Estimates, from a fitted model

For each compound: ML-estimated bandgap [electronvolts]; ML-estimated Young's modulus [GPa]; ML-estimated average atomic volume [Å³]; ML-estimated formation enthalpy [eV/atom]
Cu3N0.833Re0.147O0.05 = 1.2 118 12.86 0.14
Ga(BrO3)3 = 4.8 43.8 14.77 -0.33
SPBr = 2.7 19.7 26.5 -0.36
Eu3Tm4Si3Ag6S18 = 2.1 65 21.5 -1.43
B2Ir2O7 = 1.5 289 9.21 -1.64
orthorhombic AlTe5 (Cmcm, orthorhombic) = 0.35 28.1 33.4 -0.22
Rb2Mn(MoO3)2 = 1.5 92 15.34 -2.07
Sr2Cd2Cu2Se5 = 1.8 59 24.1 -1.13